| compound | functional | remark | work of separation [J/m²] |
|---|---|---|---|
| cubic Ti₃InN (110) deposited on cubic SrSe (100) | ML-r2SCAN+rVV10 | this method failed a lab check | 1.26 |
| cubic NdMg₂ (111) deposited on cubic PtSn₂ (111) | ML-r2SCAN+rVV10 | this method failed a lab check | 2.04 |
| monoclinic MoTe₂ (001) deposited on cubic YB₆ (111) | ML-r2SCAN+rVV10 | this method failed a lab check | 0.51 |
| R-3m MgB9N(0001) on Pm-3m KZnF3(100) | ML-r2SCAN+rVV10 | this method failed a lab check | 1.27 |
| cubic SrTe (100) deposited on rhombohedral NdAlO₃ (101̄4) | ML-r2SCAN+rVV10 | this method failed a lab check | 0.69 |
| orthorhombic PdSi (101) deposited on monoclinic V₂O₅ (001) | ML-r2SCAN+rVV10 | this method failed a lab check | 1.31 |
| Cc Ga2Se3(010) on Cmme Pb2OClF(010) | ML-r2SCAN+rVV10 | this method failed a lab check | 0.47 |
| rhombohedral Bi₂Te₃ (0001) deposited on trigonal Er₂O₂Se (011̄1) | ML-r2SCAN+rVV10 | this method failed a lab check | 0.33 |
| P-6m2 InSe(0001) on P6/mmm SrAg5(11-21) | ML-r2SCAN+rVV10 | this method failed a lab check | 0.71 |
| monoclinic Pd₇Se₂ (001) deposited on tetragonal CaMoO₄ (001) | ML-r2SCAN+rVV10 | this method failed a lab check | 0.69 |
| cubic YB₁₂ (111) deposited on cubic CaF₂ (111) | ML-r2SCAN+rVV10 | this method failed a lab check | 0.69 |
| trigonal SrMg₂As₂ (0001) deposited on orthorhombic RbO (011), fit 3 | ML-r2SCAN+rVV10 | this method failed a lab check | 0.31 |
| cubic Xe (100) deposited on cubic PbSe (100) | ML-r2SCAN+rVV10 | this method failed a lab check | 0.18 |
| cubic RuSi (110) deposited on rhombohedral SrCN₂ (011̄2) | ML-r2SCAN+rVV10 | this method failed a lab check | 1.07 |
| F-43m AlAs(110) on Pm-3m YPd3(110) | ML-r2SCAN+rVV10 | this method failed a lab check | 2.51 |
| tetragonal CuMnAs (001) deposited on cubic ZnS (110) | ML-r2SCAN+rVV10 | this method failed a lab check | 1.41 |
| tetragonal RuO₂ (100) deposited on orthorhombic Hf₃AlN (001), fit 2 | ML-r2SCAN+rVV10 | this method failed a lab check | 5.85 |
| R-3m SrZrN2(10-14) on Pm-3m ScAl3(100) | ML-r2SCAN+rVV10 | this method failed a lab check | 1.60 |
| cubic Fe (110) deposited on tetragonal SrHCl (001) | ML-r2SCAN+rVV10 | this method failed a lab check | 0.58 |
| Fm-3m Pd(100) on Fm-3m HfO2(111) | ML-r2SCAN+rVV10 | this method failed a lab check | 1.29 |
| cubic MgPd (111) deposited on tetragonal Na₂HgO₂ (110) | ML-r2SCAN+rVV10 | this method failed a lab check | 1.40 |
| hexagonal MoTe₂ (0001) deposited on rhombohedral LaAlO₃ (0001) | ML-r2SCAN+rVV10 | this method failed a lab check | 0.36 |
| rhombohedral RbDyO₂ (101̄4) deposited on cubic CdS (110), fit 2 | ML-r2SCAN+rVV10 | this method failed a lab check | 0.60 |
| cubic NdSe (100) deposited on rhombohedral CaUO₄ (011̄2) | ML-r2SCAN+rVV10 | this method failed a lab check | 1.76 |